# Neural-network predictions (not simulated directly)

Q: What does ML-r2SCAN shifted to the HSE06 gap give for Zn2YBa2F11 (space group P3m1)?
A: The real part of the refractive index for E ∥ c at 589 nm is 1.54.

Q: What does ML-r2SCAN shifted to the HSE06 gap give for CaNaScTeS2 (space group Cmcm)?
A: The real part of the refractive index for E ∥ c at 589 nm is 2.86.

Task: estimate the ML-r2SCAN shifted to the HSE06 gap result for Mn2SrAs2 (space group I4/mmm).
Answer: real part of the refractive index for E ∥ c at 589 nm 4.02

Task: estimate the ML-r2SCAN+rVV10 shifted to the HSE06 gap result for C10H10AgF6N4PSe (space group P2_12_12).
Answer: real part of the refractive index for E ∥ c at 589 nm 1.74

Task: estimate the ML-r2SCAN shifted to the HSE06 gap result for Mn2PdZnO6 (space group Cmmm).
Answer: real part of the refractive index for E ∥ c at 589 nm 3.25

Q: What does ML-r2SCAN shifted to the HSE06 gap give for TmNaRb2F6 (space group I4/m)?
A: The real part of the refractive index for E ∥ c at 589 nm is 1.43.

Q: What does ML-r2SCAN shifted to the HSE06 gap give for Dy3NO3 (space group Pnma)?
A: The real part of the refractive index for E ∥ c at 589 nm is 2.24.

Task: estimate the ML-r2SCAN shifted to the HSE06 gap result for BaCa7Nb8O24(O2)4 (space group P1).
Answer: real part of the refractive index for E ∥ c at 589 nm 1.94

Task: estimate the ML-r2SCAN shifted to the HSE06 gap result for ordered In0.5Ga0.5As0.5P0.5 (space group I2_12_12_1).
Answer: real part of the refractive index for E ∥ c at 589 nm 3.69

Task: estimate the ML-r2SCAN shifted to the HSE06 gap result for GaSi3N5 (space group P6_3/m).
Answer: real part of the refractive index for E ∥ c at 589 nm 2.03

Task: estimate the ML-r2SCAN shifted to the HSE06 gap result for CsKU2Ta2O12 (space group Imma).
Answer: real part of the refractive index for E ∥ c at 589 nm 2.03

Task: estimate the ML-r2SCAN shifted to the HSE06 gap result for Ag2KSbS4 (space group I222).
Answer: real part of the refractive index for E ∥ c at 589 nm 2.51

Q: What does ML-r2SCAN shifted to the HSE06 gap give for MgB4O7 (magnesium tetraborate) (space group P6_122)?
A: The real part of the refractive index for E ∥ c at 589 nm is 1.68.

Task: estimate the ML-r2SCAN shifted to the HSE06 gap result for Ag4Cs3FrC4O12 (space group I4_1/amd).
Answer: real part of the refractive index for E ∥ c at 589 nm 1.73

Task: estimate the ML-r2SCAN+rVV10 shifted to the HSE06 gap result for Bi3Ga3La2Sr7Se4S15 (space group P-1).
Answer: real part of the refractive index for E ∥ c at 589 nm 2.77

Q: What does ML-r2SCAN shifted to the HSE06 gap give for ordered Sr1.5Ca0.5SiO4 (space group P-3m1)?
A: The real part of the refractive index for E ∥ c at 589 nm is 1.76.